Compound & Symmetry & Functional & High-frequency dielectric constant \\
\hline
triclinic Ca$_8$SiTe$_{11}$Tl$_4$ & P1 & ML-HSE06 & 7.65 \\